## crystalline TaZr on a zirconia substrate, with 4.5 interfacial O atoms per nm²
ML-DFT (r2SCAN) results
remark: a learned potential made the glass; this method failed a lab check
effective work function: 3.63 eV

## crystalline Hf3TaN4 on a hafnium oxide substrate, with 7 interfacial O atoms per nm²
ML-DFT (r2SCAN) results
remark: a learned potential made the glass; this method failed a lab check
effective work function: 4.15 eV

## PbRh on a hafnium oxide substrate
ML-DFT (r2SCAN) results
remark: a learned potential made the glass; this method failed a lab check
effective work function: 4.27 eV

## crystalline zirconium nitride on a silica substrate
ML-DFT (r2SCAN) results
remark: a learned potential made the glass; this method failed a lab check
effective work function: 3.12 eV

## Mo3Ti on amorphous ZrO2 with 2 O/nm² between them
ML-DFT (r2SCAN) results
remark: a learned potential made the glass; this method failed a lab check
effective work function: 3.95 eV

## crystalline Pd3Ti on a hafnium oxide substrate
ML-DFT (r2SCAN) results
remark: a learned potential made the glass; this method failed a lab check
effective work function: 4.26 eV

## BaHf on a hafnium silicate substrate
ML-DFT (r2SCAN) results
remark: a learned potential made the glass; this method failed a lab check
effective work function: 3.61 eV

## largely disordered TcTi on an alumina substrate, with 2 interfacial O atoms per nm²
ML-DFT (r2SCAN) results
remark: a learned potential made the glass; this method failed a lab check
effective work function: 4.02 eV

## crystalline TaAlC2 on a hafnium silicate substrate
ML-DFT (r2SCAN) results
remark: a learned potential made the glass; this method failed a lab check
effective work function: 4.57 eV

## Ti3Nb on an alumina substrate
ML-DFT (r2SCAN) results
remark: a learned potential made the glass; this method failed a lab check
effective work function: 3.75 eV

## In3Ru on a silica substrate
ML-DFT (r2SCAN) results
remark: a learned potential made the glass; this method failed a lab check
effective work function: 4.05 eV

## MgZr on a silica substrate
ML-DFT (r2SCAN) results
remark: a learned potential made the glass; this method failed a lab check
effective work function: 3.37 eV